Estimated by a model fitted to DFT

We ran estimated hybrid DFT (HSE06) on the (Fe<sub>i</sub>–Zr<sub>Hf</sub>) defect complex in monoclinic hafnium oxide (remark: shallow levels aren't counted) and found that its triple donor level (+3/+2) above E<sub>v</sub> is 1.84 eV.